A fitted model's guesses for real and hypothetical materials (not simulated directly)

Ta0.58Al0.24Hf0.18O2.17 glass by ML-r²SCAN (remark: a learned potential made the glass) -> DC dielectric constant 15.3
Si0.7Sr0.3OxNy glass (N/(N+O) = 0.13) by ML-r²SCAN (remark: a learned potential made the glass) -> DC dielectric constant 7.7
amorphous La33As23Se37Te7 by ML-r²SCAN (remark: a learned potential made the glass) -> DC dielectric constant 23.7
Ta0.83Sr0.11Al0.06O2.275 glass by ML-r²SCAN (remark: a learned potential made the glass) -> DC dielectric constant 17.3
amorphous Si94Sc6 oxide by ML-r²SCAN (remark: a learned potential made the glass) -> DC dielectric constant 4.12
NbOxNy glass (N/(N+O) = 0.37) by ML-r²SCAN (remark: a learned potential made the glass) -> DC dielectric constant 31.3
Al0.49Sr0.49Si0.02O1.265 glass by ML-r²SCAN (remark: a learned potential made the glass) -> DC dielectric constant 10.6
Si0.7Al0.3OxNy glass (N/(N+O) = 0.65) by ML-r²SCAN (remark: a learned potential made the glass) -> DC dielectric constant 8.1
Lu40Na12Se48 glass by ML-r²SCAN (remark: a learned potential made the glass) -> DC dielectric constant 15.1
Al0.56Ti0.34Si0.1O1.72 glass by ML-r²SCAN (remark: a learned potential made the glass) -> DC dielectric constant 12.7
La0.87Hf0.13O1.565 glass by ML-r²SCAN (remark: a learned potential made the glass) -> DC dielectric constant 26.2
amorphous Zr55Hf35Y10 oxide by ML-r²SCAN (remark: a learned potential made the glass) -> DC dielectric constant 21.9
Sb18Se4Te78 glass by ML-r²SCAN (remark: a learned potential made the glass) -> DC dielectric constant 41.8
Sr0.45Hf0.34Zr0.21O1.55 glass by ML-r²SCAN (remark: a learned potential made the glass) -> DC dielectric constant 16.1
TaOxNy glass (N/(N+O) = 0.51) by ML-r²SCAN (remark: a learned potential made the glass) -> DC dielectric constant 23.9
amorphous Al64Hf36 oxynitride with 26% N by ML-r²SCAN (remark: a learned potential made the glass) -> DC dielectric constant 13.6
amorphous Si82Mg18 oxynitride with 25% N by ML-r²SCAN (remark: a learned potential made the glass) -> DC dielectric constant 6.14
amorphous Nb54Hf46 oxynitride with 33% N by ML-r²SCAN (remark: a learned potential made the glass) -> DC dielectric constant 26.5
amorphous Ti38Cr37Mg25 oxide by ML-r²SCAN (remark: a learned potential made the glass) -> DC dielectric constant 17.7
C13H12Sb39Si36 glass (2.429 g/cm3) by ML-r²SCAN (remark: a learned potential made the glass) -> DC dielectric constant 19.5
Ge27Se20Te34Ti19 glass by ML-r²SCAN (remark: a learned potential made the glass) -> DC dielectric constant 22.5
Hf0.64Al0.21Bi0.15O1.82 glass by ML-r²SCAN (remark: a learned potential made the glass) -> DC dielectric constant 18.6
Ge8Se32Si60 glass by ML-r²SCAN (remark: a learned potential made the glass) -> DC dielectric constant 11.3
amorphous Si60Ca32Y8 oxynitride with 50% N by ML-r²SCAN (remark: a learned potential made the glass) -> DC dielectric constant 10.9